# Predictions of a model fitted to DFT for materials that may not exist (not calculations)

Compound; Symmetry; Theory; Result
Fe8C3Zn2N3; P-3m1, trigonal; ML-r2SCAN; permittivity at 633 nm (ε2) 20
Sr2Mg2BiF5; Cmc21, orthorhombic; ML-r2SCAN shifted to the HSE06 gap; refractive index at 589 nm 2.3